Within ML-r2SCAN with HSE06 band edges, a missing K atom in K2Be(H2As2O7)2·2H2O (P-1, #2) (Δμ at the growth limit of lowest defect ΔHf) (remark: further charges may be stable) is found to have a formation energy ΔEf with the Fermi level at the center of the bandgap of 0.95 eV. Within ML-r²SCAN, RaLa2ZnO5 (I-4m2, #119) is found to have a B0 of 116 GPa. orthorhombic Nb5B6(010) deposited on orthorhombic Cu3PSe4(110) was studied in ML-r2SCAN+rVV10 (remark: this method failed a lab check), where its interfacial work of separation equals 3.07 J m⁻². Within ML-r2SCAN+rVV10, CsNaAg2Cl4 (I222) is found to have a conduction-band effective mass of 0.50 m_e. The (1 0 0) face of CaPr6Cd9Sb15 (C2/c, #15) was studied in ML-r2SCAN+rVV10, where its specific surface energy equals 0.73 J m⁻². Within ML-r2SCAN+rVV10, amorphous Si76Al17Zn7 oxide (remark: a learned potential made the glass) is found to have a ρ of 2.42 g cm⁻³. The (100) surface of KAsO3 (Amm2) (from the bulk band edges) was studied in ML-r²SCAN, where its ionization potential (IP) equals 5.85 eV. Ca3YRhO6 (R-3c, #167) was studied in ML-r²SCAN, where its effective mass of holes equals 3.6 m_e. melt-quenched amorphous Ta0.41In0.39Si0.2O2.01 was studied in ML-r²SCAN (remark: a learned potential made the glass), where its static dielectric constant equals 13.8. Mo5Ge3 (I4/mcm, #140) was studied in ML-r²SCAN (remark: without LO-TO splitting), where its top zone-centre optical mode equals 319 cm⁻¹. Y10Sn5Bi2As3 (Cmcm) was studied in ML-r2SCAN+rVV10, where its Drude plasma frequency equals 2.05 eV. Within ML-r2SCAN with HSE06 band edges, Al on Sn's site in SnGeO4 (Cmmm) (remark: further charges may be stable) is found to have a (0/−) thermodynamic transition level above the valence band edge of 1.03 eV. Within ML-r2SCAN+rVV10, Ba2HfSe4 (P2_1/m, #11) (remark: without LO-TO splitting) is found to have a top zone-centre optical mode of 271 cm⁻¹. ordered BaCd0.5Zn0.5OTe (P3m1, #156) was studied in ML-r2SCAN+rVV10, where its conduction-band effective mass equals 0.226 m_e. Within ML-r²SCAN, Ag3CaCd2F9 (P-3m1, #164) is found to have an effective mass of holes of 10.5 m_e. Within an ML model of a learned potential, melt-quenched amorphous Sc0.51Si0.49O1.745 is found to have a ρ of 2.99 g cm⁻³. Within ML-r2SCAN+rVV10, the NaReO2F4 homobilayer (remark: this method failed a lab check) is found to have a work of adhesion of 0.296 J m⁻². Mg2AlGe2P5 (P2_1, #4) was studied in ML-r2SCAN+rVV10 (remark: without LO-TO splitting), where its top zone-centre optical mode equals 437 cm⁻¹. Within ML-r²SCAN, BaCr in contact with a-HfSiO4 (remark: a learned potential made the glass) is found to have a work per unit area to separate the interface without relaxation of 2.32 J m⁻². Within ML-r2SCAN+rVV10, Si12H10F3N3O (P-1, #2) is found to have an effective mass of holes of 2.40 m_e. CsTlSn2S3 (C2/c) was studied in ML-r2SCAN+rVV10, where its formation enthalpy equals -0.71 eV/atom. Within ML-HSE06 with spin–orbit coupling, the interface of Ge1−xSnx (x = 0.0625) with Si, pseudomorphic on Si0.75Ge0.25(001) (remark: this method failed a lab check) is found to have a conduction-band offset (Si minus Ge0.9375Sn0.0625) of -0.50 eV. monolayer MoSSe (Se side down) on Sc(10-10) was studied in ML-r2SCAN+rVV10 with HSE06 band edges (remark: this method failed a lab check), where its n-type barrier height equals 0.88 eV. The (0001) face of CaY3Sn3Bi8Ir (P-3m1, #164) was studied in ML-RPBE, where its DFT (RPBE) adsorption energy for H* equals 0.07 eV. CdV3Se8 (C2/m, #12) was studied in ML-PBEsol+U (remark: without LO-TO splitting), where its top zone-centre optical mode equals 314 cm⁻¹. Within an ML model of the study of adsorption in HSE06+D4 (starting from r2SCAN's structures), the (1 0 0) face of ordered Sn0.5Si0.5 (Fm-3m, #225) is found to have a H adsorption energy (HSE06+D4) of -0.25 eV. HgNiNpO5 (P4mm) was studied in ML-r2SCAN+U, where its conduction-band effective mass equals 3.5 m_e. The (1 0 0) face of Ca2PdV2O8 (P-1, #2) (from the bulk band edges) was studied in ML-HSE, where its ionization potential (IP) equals 6.98 eV. Hf5Zr15Ir12 (I4/mcm) was studied in ML-r²SCAN, where its electrical resistivity at 300 K equals 160 micro-ohm cm. BaMgCdBi2 (P3m1) was studied in ML-r2SCAN+rVV10, where its B0 equals 37.0 GPa. Within ML-DD-RSH-CAM, a missing O atom in YSrAsO (P4/nmm, #129) (remark: further charges may be stable) is found to have a (+/0) thermodynamic transition level above the valence band edge of 1.30 eV. amorphous Ta50Ti30Si13La7 oxide was studied in ML-r2SCAN with HSE06's shift (remark: a learned potential made the glass; this method failed a lab check), where its estimated Tauc band gap equals 4.40 eV.